# Estimates from a network trained on simulations for real and hypothetical materials

When Co2Fe3Si3 (space group P63/mcm) is calculated with ML-r²SCAN, the predicted band gap is 0.00 eV. We ran ML-r²SCAN on AlPtRh (space group Pnma) and found that its predicted band gap is 0.00 eV. We ran ML-r2SCAN+rVV10 on LiSb3O4I2 (space group Amm2) and found that its predicted band gap is 1.59 eV. We ran ML-r2SCAN+rVV10 on C26H16N8O2 (space group P-1) and found that its predicted band gap is 2.17 eV. We ran ML-r²SCAN on PtCoCaGe2 (space group I-4m2) and found that its predicted band gap is 0.00 eV. We ran ML-r²SCAN on CuSc2Sb (space group Amm2) and found that its predicted band gap is 0.00 eV. We ran ML-r²SCAN on Bi3Ba4Li4As (space group Pm) and found that its predicted band gap is 0.96 eV. We ran ML-r²SCAN on Ag3CuS2 (space group P-4) and found that its predicted band gap is 0.66 eV. We ran ML-r²SCAN on AuCu3Sc4 (space group Pmmm) and found that its predicted band gap is 0.00 eV. We ran ML-r2SCAN+rVV10 on Sn2CoK3Te4 (space group P-3m1) and found that its predicted band gap is 0.64 eV. When ICsP2Se6 (space group Cm) is calculated with ML-r²SCAN, the predicted band gap is 1.57 eV. We ran ML-r²SCAN on Cu15CdGa4 (space group P4/mmm) and found that its predicted band gap is 0.00 eV. We ran ML-r²SCAN on Y2N (space group R-3m) and found that its predicted band gap is 0.00 eV. When Sr2MoO5 (space group C2/c) is calculated with ML-r²SCAN, the predicted band gap is 2.45 eV. When La2Y4Al6Se3 (space group Pnma) is calculated with ML-r2SCAN+rVV10, the predicted band gap is 0.00 eV. We ran ML-r²SCAN on NiTeSe3 (space group C2/m) and found that its predicted band gap is 0.00 eV. We ran ML-r2SCAN+rVV10 on C12H12CoN3O3S (space group P-1) and found that its predicted band gap is 2.00 eV. When AgO2 (space group P-3m1) is calculated with ML-r²SCAN, the predicted band gap is 0.00 eV. We ran ML-r2SCAN+rVV10 on PdSr2As3 (space group Immm) and found that its predicted band gap is 0.00 eV. We ran ML-r2SCAN+rVV10 on NaNbH2Cl8 (space group P-1) and found that its predicted band gap is 2.51 eV. We ran ML-r2SCAN+rVV10 on TcZnO3F3 (space group R3) and found that its predicted band gap is 2.90 eV. When P10H12CuN2O8Mo2 (space group P21/c) is calculated with ML-r2SCAN+rVV10, the predicted band gap is 1.12 eV. When Mn2Na4Si3O10 (space group C2/c) is calculated with ML-r2SCAN+U, the predicted band gap is 2.83 eV. When MgTi2O10As2 (space group P1) is calculated with ML-r2SCAN+U, the predicted band gap is 3.58 eV. When Hg12In5Cs3Br10 (space group Immm) is calculated with ML-r²SCAN, the predicted band gap is 0.00 eV. When Au3MgBa2Sb4 (space group P-4m2) is calculated with ML-r2SCAN+rVV10, the predicted band gap is 0.00 eV. When Bi6Y11Nd6Te7Se6 (space group P63/mmc) is calculated with ML-r²SCAN (remark: 4f levels left out), the predicted band gap is 0.00 eV. When Sn4InPd3Ca2 (space group P-4m2) is calculated with ML-r²SCAN, the predicted band gap is 0.00 eV. When VNi12Sn3 (space group P4/mmm) is calculated with ML-r²SCAN, the predicted band gap is 0.00 eV. We ran ML-r²SCAN on Pb2Ir3Al (space group Cmmm) and found that its predicted band gap is 0.00 eV. When Nb2NaTeSe3 (space group P3m1) is calculated with ML-r2SCAN+rVV10, the predicted band gap is 0.00 eV. When Pd2RhSc (space group P4/mmm) is calculated with ML-r²SCAN, the predicted band gap is 0.00 eV.